UGe$_{3}$ (space group Cmcm) by ML-r2SCAN -> reflectance (650 nm) 59.7 %
Sc6CoNi2PdPt2 (space group P4/mmm) by ML-r2SCAN -> reflectance (650 nm) 50.5 %
Sc$_{4}$Pu$_{3}$Cu (space group P4/mmm) by ML-r2SCAN -> reflectance (650 nm) 56.7 %
Bi5CuAg4 (space group P4/mmm) by ML-r2SCAN -> reflectance (650 nm) 68.1 %
La$_{6}$AgIrAu (space group P2$_{1}$/c) by ML-r2SCAN -> reflectance (650 nm) 65.2 %
Ta2V2W (space group C2/m) by ML-r2SCAN -> reflectance (650 nm) 55.2 %
La$_{2}$Mg (space group P4/mmm) by ML-r2SCAN -> reflectance (650 nm) 65.3 %
V$_{2}$NbIn (space group Fm$\bar{3}$m) by ML-r2SCAN -> reflectance (650 nm) 52.8 %
Mg$_{3}$As$_{7}$ (space group Cmmm) by ML-r2SCAN+rVV10 -> reflectance (650 nm) 52.0 %
ErHf$_{2}$Os$_{3}$ (space group P4/mmm) by ML-r2SCAN -> reflectance (650 nm) 51.2 %
SrAg6Ga4 (space group P-6m2) by ML-r2SCAN -> reflectance (650 nm) 76.5 %
Ba$_{2}$Al$_{7}$Ga$_{7}$Sn$_{2}$ (space group Pmm2) by ML-r2SCAN -> reflectance (650 nm) 72.2 %
YAsTe (space group I4/mmm) by ML-r2SCAN -> reflectance (650 nm) 43.5 %
MgIr$_{4}$Zn$_{3}$ (space group Pbcm) by ML-r2SCAN -> reflectance (650 nm) 55.1 %
CaPd$_{14}$Rh (space group P4/mmm) by ML-r2SCAN -> reflectance (650 nm) 69.7 %
Ti$_{6}$Al$_{4}$Cu$_{3}$Si$_{9}$ (space group Pc) by ML-r2SCAN -> reflectance (650 nm) 52.3 %
Ba$_{3}$Pd$_{3}$Cu (space group C2/m) by ML-r2SCAN -> reflectance (650 nm) 43.4 %
Y$_{4}$V$_{3}$Ga$_{3}$Pd$_{2}$ (space group P4/mmm) by ML-r2SCAN -> reflectance (650 nm) 53.0 %
MgNbRhIr (space group F$\bar{4}$3m) by ML-r2SCAN -> reflectance (650 nm) 48.0 %
Ba$_{2}$CaSc$_{4}$Ti$_{2}$Si$_{3}$C$_{3}$ (space group R3m) by ML-r2SCAN -> reflectance (650 nm) 44.3 %
SrIrGa$_{4}$ (space group I4/mmm) by ML-r2SCAN -> reflectance (650 nm) 59.6 %
Re2N (space group P63/mmc) by ML-r2SCAN -> reflectance (650 nm) 49.2 %
MgAu2Ag6 (space group P42/mnm) by ML-r2SCAN -> reflectance (650 nm) 92.7 %
RhTiRu (space group Imma) by ML-r2SCAN -> reflectance (650 nm) 63.7 %